These calculated values have been blurred a little, so none is exact.

For reference, the approximate HSE binding energy (positive if they attract) (Fermi level at mid-gap) for K on Sn's site next to Na on Sn's site in alpha-SnO (P4/nmm) is -0.27 eV.
In the approximate HSE description of B on Si's site next to P on Si's site in alpha-quartz SiO2 (P3221), the transition level above valence band (+1/0) is 0.42 eV.
For the partition energy (inside In0.5Al0.5As less inside In0.5Ga0.5As) for an interfacial B impurity occupying the Al, Ga or In site in the In₀.₅Al₀.₅As-on-In₀.₅Ga₀.₅As(001) heterostructure (1.44×10¹⁴ per cm²), the approximate r²SCAN value is 0.0 eV.
The lowest energy found relative to the nearest pair (charge +2, 3.56 Å apart) for Zr_{Al}–Cl_{O} in α-alumina (R-3c), according to approximate r²SCAN, is 0.0 eV.
